# Estimates from a network trained on simulations for known or invented materials (not calculations)

| formula | symmetry | theory | energy distance from the lowest conduction band to the next [eV] |
|---|---|---|---|
| CsFrS | P4/nmm, No. 129 | ML-r2SCAN+rVV10 | 0.46 |